{"formula": "GdSi/CdSe (10-10) stack", "xc": "ML-DFT (r2SCAN)", "interface energy E_int [J/m^2]": -0.93}
{"formula": "YB2/Ga2AsP (110) stack", "xc": "ML-DFT (r2SCAN)", "interface energy E_int [J/m^2]": 0.38}
{"formula": "Mo/H-terminated diamond (111) stack", "xc": "ML-DFT (r2SCAN)", "interface energy E_int [J/m^2]": 2.12}
{"formula": "ZrRuSi/GaP (110) stack", "xc": "ML-DFT (r2SCAN)", "interface energy E_int [J/m^2]": 0.69}
{"formula": "Zr5Te4/Si (111) stack, with Ir segregated at the interface", "xc": "ML-DFT (r2SCAN)", "interface energy E_int [J/m^2]": 0.00}
{"formula": "VAu2 on c-BN(001)", "xc": "ML-DFT (r2SCAN)", "interface energy E_int [J/m^2]": 3.78}
{"formula": "RuO2/diamond (110) stack", "xc": "ML-DFT (r2SCAN)", "interface energy E_int [J/m^2]": 3.04}
{"formula": "MoN on ZnTe(110)", "xc": "ML-DFT (r2SCAN)", "interface energy E_int [J/m^2]": -2.00}
{"formula": "ScCu2Ga/InAs (100) stack", "xc": "ML-DFT (r2SCAN)", "interface energy E_int [J/m^2]": -0.11}
{"formula": "PdSn/c-BN (001) stack", "xc": "ML-DFT (r2SCAN)", "interface energy E_int [J/m^2]": 5.04}
{"formula": "HfH2/Ge (110) stack", "xc": "ML-DFT (r2SCAN)", "interface energy E_int [J/m^2]": 0.99}
{"formula": "ZrSi on ZnO(0001)", "xc": "ML-DFT (r2SCAN)", "interface energy E_int [J/m^2]": -2.32}